Task: estimate the ML-DFT (r2SCAN) result for CaZnO2 (R-3m) (at 300 K).
Answer: isotopically pure lattice thermal conductivity 4 W/(m·K)

Task: estimate the ML-DFT (r2SCAN) result for monazite-type BiAsO$_4$ (at 300 K).
Answer: isotopically pure lattice thermal conductivity 1.3 W/(m·K)

Q: What does ML-DFT (r2SCAN) give for SrZr$_4$O$_9$ (P4/n, No. 85) (at 300 K)?
A: The isotopically pure lattice thermal conductivity is 5 W/(m·K).

Task: estimate the ML-DFT (r2SCAN) result for ErMoO4Cl (P-1).
Answer: directionally averaged lattice thermal conductivity κ$_l$ at 300 K for a monoisotopic composition (Peierls–Boltzmann equation, r2SCAN) 2.1 W/(m·K)

Task: estimate the ML-DFT (r2SCAN) result for RaSr2CuF8 (P-1) (at 300 K).
Answer: isotopically pure lattice thermal conductivity 1.5 W/(m·K)

Q: What does ML-DFT (r2SCAN) give for RbSi$_6$C$_6$H$_{12}$I (P2$_1$/m, No. 11) (temperature: 300)?
A: The directionally averaged lattice thermal conductivity κ$_l$ at 300 K for a monoisotopic composition (Peierls–Boltzmann equation, r2SCAN) is 1.7 W/(m·K).

Q: What does ML-r2SCAN+U give for YTiGe2O7 (C2) (at 300 K)?
A: The isotopically pure lattice thermal conductivity is 4 W/(m·K).

Q: What does ML-DFT (r2SCAN) give for Cs$_3$Tl$_2$I$_3$Br$_2$O$_{20}$ (P2$_1$, No. 4) (at 300 K)?
A: The isotopically pure lattice thermal conductivity is 0.5 W/(m·K).

Task: estimate the ML-DFT (r2SCAN) result for Mg$_2$PtIrO$_6$ (R3, No. 146) (at 300 K).
Answer: isotopically pure lattice thermal conductivity 16 W/(m·K)

Q: What does ML-DFT (r2SCAN) give for Sr3Sc2O5Te (P21/m) (at 300 K)?
A: The isotopically pure lattice thermal conductivity is 3 W/(m·K).

Q: What does ML-DFT (r2SCAN) give for NaSmMo$_2$O$_8$ (I$\bar{4}$, No. 82) (temperature: 300)?
A: The directionally averaged lattice thermal conductivity κ$_l$ at 300 K for a monoisotopic composition (Peierls–Boltzmann equation, r2SCAN) is 2.5 W/(m·K).

Q: What does ML-r2SCAN+U give for AgCoFeF$_6$ (P$\bar{3}$1c, No. 163) (at 300 K)?
A: The isotopically pure lattice thermal conductivity is 1.8 W/(m·K).

Task: estimate the ML-DFT (r2SCAN) result for HTiO4 (C2/c) (at 300 K).
Answer: isotopically pure lattice thermal conductivity 5 W/(m·K)

Q: What does ML-DFT (r2SCAN) give for Sr4RuO6 (R-3c)?
A: The directionally averaged lattice thermal conductivity κ$_l$ at 300 K for a monoisotopic composition (Peierls–Boltzmann equation, r2SCAN) is 4 W/(m·K).

Q: What does ML-DFT (r2SCAN) give for Co$_2$MgSe$_4$ (C2/m, No. 12) (at 300 K)?
A: The isotopically pure lattice thermal conductivity is 6 W/(m·K).

Q: What does ML-DFT (r2SCAN) give for BeHg$_3$I$_8$ (P$\bar{1}$, No. 2)?
A: The directionally averaged lattice thermal conductivity κ$_l$ at 300 K for a monoisotopic composition (Peierls–Boltzmann equation, r2SCAN) is 0.24 W/(m·K).